Estimated by a model fitted to DFT

formula & space group & case & functional & remark & result \\
\hline
monoclinic HfO2 & P21/c & In on Hf's site next to interstitial vanadium (V, which isn't a vacancy) & ML-estimated hybrid DFT (HSE06) & shallow levels aren't counted & (+/0) donor level below the conduction band 2.13 eV \\
β-Ga2O3 & - & B_Ga-Si_Ga pair & ML-HSE06 & shallow levels aren't counted & E_C − ε(+2/+1) 3.8 eV \\